Compound & Symmetry & Functional & Remark & Result \\
\hline
film of Mn2Ga5 on GaN(000-1) & - & ML-r2SCAN with HSE06 band edges & this method failed a lab check & φBn 0.66 eV \\
Lu2O2S & P-3m1 & ML-r2SCAN+rVV10 & - & modulus of elasticity in shear 80 GPa \\